Machine-learning estimates for known or invented materials (not simulated directly).

Formula & Space group & Functional & Remark & Result \\
\hline
Be2GaN4V & Pbca & ML-DFT (r2SCAN) & - & compression modulus 195 GPa \\
Cr2TcAsO6 & P1 & ML-r2SCAN+U & - & effective hole mass 4.2 m₀ \\
4H-SiC with an amorphous Ga0.9Sc0.1O1.5 overlayer & - & ML-r2SCAN with hybrid band edges & a learned potential made the glass; this method failed a lab check & conduction-edge offset (Ga0.9Sc0.1O1.5 relative to 4H-SiC) -0.82 eV \\
MgZr2NbO3N3 & P-1 & ML-DFT (r2SCAN) & - & E_form -2.39 eV/atom \\
Se solute in Mo at 500 K & - & ML-DFT (r2SCAN) & - & free energy change per solute atom on segregation from the bulk to grain boundaries -1.50 eV \\
Na2NbSe3(10-12) slab & P-31m & ML-r2SCAN+rVV10 & - & surface energy σ 0.41 J m⁻² \\
Ca2O5Sr3 & C2/m & ML-hybrid DFT (HSE06) & - & predicted band gap 4.94 eV \\
largely disordered CaBa in contact with amorphous ZrO2 & - & ML-DFT (r2SCAN) & a learned potential made the glass & work of adhesion Wad for rigid separation 3.53 J m⁻² \\